Machine-learning estimates, not calculations

ML-predicted r2SCAN+rVV10 predicts that the GaSb(100) (F-43m)/CdSe(100) (F-43m) interface has an interfacial work of separation of 0.98 J m⁻².

ML-predicted r2SCAN+rVV10 gives the Ag3Sn(001) (Pmmn)/Ba2PCl(10-14) (R-3m) interface (remark: this method failed a lab check: work of separation) an interfacial work of separation of 1.02 J m⁻².

ML-predicted r2SCAN+rVV10 gives the ScSi(111) (Cmcm)/Ta(110) (Im-3m) interface an interfacial work of separation of 3.73 J m⁻².

ML-predicted r2SCAN+rVV10 predicts that the Nb2AlC(10-10) (P6_3/mmc)/In(110) (I4/mmm) interface has an interfacial work of separation of 1.83 J m⁻².

ML-predicted r2SCAN+rVV10 predicts that Ca(001) on LaInO3(001) (orthorhombic perovskite type) (remark: this method failed a lab check: a work of adhesion's change between two substrates) has an interfacial work of separation of 2.4 J m⁻².

ML-predicted r2SCAN+rVV10 predicts that the PtSi(011) (Pnma)/Ta2Se(001) (P4/nmm) interface has an interfacial work of separation of 0.71 J m⁻².

ML-predicted r2SCAN+rVV10 gives the PrMg(110) (Pm-3m)/BaTiO3(11-20) (R3m) interface (remark: this method failed a lab check: work of separation) an interfacial work of separation of 2.19 J m⁻².

ML-predicted r2SCAN+rVV10 gives the Ta2C(0001) (P-3m1)/NdCd(111) (Pm-3m) interface an interfacial work of separation of 3.2 J m⁻².

ML-predicted r2SCAN+rVV10 gives the YAg(110) (Pm-3m)/Nb5Si3(110) (I4/mcm) interface an interfacial work of separation of 2.92 J m⁻².

ML-predicted r2SCAN+rVV10 predicts that the Ba2ZrS4(001) (I4/mmm)/Pd3P2S8(0001) (P-3m1) interface has an interfacial work of separation of 0.17 J m⁻².

ML-predicted r2SCAN+rVV10 gives Y(0001) on Si-ended Mo3Si(110) (A15 structure) (remark: this method has passed no lab check, and failed one on pairs that react) an interfacial work of separation of 3.18 J m⁻².

ML-predicted r2SCAN+rVV10 predicts that the LaCu2(0001) (P6/mmm)/SrSn2As2(0001) (R-3m) interface has an interfacial work of separation of 1.59 J m⁻².